Estimates only: a machine-learned model predicted what each named method would give, and no value below is a calculation or measurement. Some random noise has been added.

ML-DFT-r2SCAN segregation energy (minimum dopant energy over interface sites minus its energy within the semiconductor) for the B_Si substitutional defect in the interfacial region of Ni3Sn4/Si (001) (remark: an idealized interface): about -0.35 eV.
The table lists the ML-DFT-r2SCAN relaxed work of adhesion for the Sn (100)/ZnAl2O4 (001) boundary decorated with an amount of S equivalent to 1/4 ML (remark: not checked against measurements) as 0.4 J m⁻².
Method: ML-r2SCAN+rVV10; property: work of separation after relaxation; structure: Bi (0001) deposited over an amount of S equivalent to 0.57 ML on B-terminated ZrB2 (0001) (remark: this method has passed no lab check, and failed one on pairs that react); value: 1.2 J m⁻².
The value we adopt for the ML-DFT-HSE06 E_b for neutral pair from neutral constituents (energy released on pairing) of the manganese-hafnium pair (Mn_{i}–Hf_{i}) in diamond cubic Si is 1.5 eV.
Q: What is the ML-DFT-HSE06 E_bind (neutral pair from neutral constituents, energy released on pairing) for the Al self-interstitial adjacent to vanadium on the Al site in alpha-alumina? A: about 2.2 eV.
[ML-DFT-r2SCAN] The best-site segregation energy for an interstitial Sc atom at the interface of Si (111) with an overlayer of Mo (remark: an idealized interface) is about -2.30 eV.
For a system consisting of Ta at a site normally held by Mo and Zn on the Mo sublattice in adjacent positions in the 1L MoSe2 lattice (remark: all defects neutral), the ML-DFT-HSE06 defect-pair binding energy is 0.9 eV.
Density functional theory with ML-DFT-HSE06 puts the incremental binding energy (separate cluster and interstitial minus the combined complex, all neutral) for an interstitial Cr atom attached to a vacancy with four N on neighbouring lattice sites in diamond-cubic Ge at 1.7 eV.
